Surrogate-model predictions

Task: estimate the ML-estimated r2SCAN+rVV10 result for Fd3̄m MgRh₂O₄ (100) deposited on P4̄3m Cu₃TaTe₄ (100).
Answer: work of separation (WoS) 1.41 J m⁻²

Q: What does ML-estimated r2SCAN+rVV10 give for P6₃/mmc Tm (101̄1) deposited on P6₃/mmc Sm (0001)?
A: The work of separation (WoS) is 2.15 J m⁻².

Q: What does ML-estimated r2SCAN+rVV10 give for Fm3̄m Cu (110) deposited on Im3̄m Cr (110)?
A: The work of separation (WoS) is 3.55 J m⁻².

Task: estimate the ML-estimated r2SCAN+rVV10 result for Fm-3m Pd(111) on P-6m2 TaN(10-10).
Answer: work of separation (WoS) 2.66 J m⁻²

Q: What does ML-estimated r2SCAN+rVV10 give for the Au (111)/orthorhombic perovskite-structured CaSnO₃ (001) interface (remark: this method failed a lab check: a work of adhesion's change between two substrates)?
A: The interfacial cleavage energy is 0.97 J m⁻².

Task: estimate the ML-estimated r2SCAN+rVV10 result for Fm-3m TiN(100) on P63/mmc K3As(0001) (remark: this method failed a lab check: work of separation).
Answer: work of separation (WoS) 0.36 J m⁻²

Q: What does ML-estimated r2SCAN+rVV10 give for P6₃/mmc Ti₃SiC₂ (0001) deposited on P6̄m2 WC (101̄1)?
A: The work of separation (WoS) is 4.97 J m⁻².

Q: What does ML-estimated r2SCAN+rVV10 give for P-3c1 Mg4Nb2O9(0001) on Fm-3m CeO2(111)?
A: The work of separation (WoS) is 0.93 J m⁻².

Q: What does ML-estimated r2SCAN+rVV10 give for the Ba (110)/MnP-structured NiGe (111) interface (remark: this method has passed no lab check, and failed one on pairs that react)?
A: The interfacial cleavage energy is 2.02 J m⁻².

Q: What does ML-estimated r2SCAN+rVV10 give for P6₃/mmc Mg (101̄1) deposited on P4₂/mnm FeF₂ (101) (remark: this method failed a lab check: work of separation)?
A: The work of separation (WoS) is 1.74 J m⁻².

Task: estimate the ML-estimated r2SCAN+rVV10 result for Pm3̄m MgAg (100) deposited on I4₁/amd ZrSiO₄ (110) (remark: this method failed a lab check: work of separation).
Answer: work of separation (WoS) 1.1 J m⁻²

Q: What does ML-estimated r2SCAN+rVV10 give for R3̄c TeO₃ (011̄2) deposited on Pcca BiGaO₃ (100)?
A: The work of separation (WoS) is 2.33 J m⁻².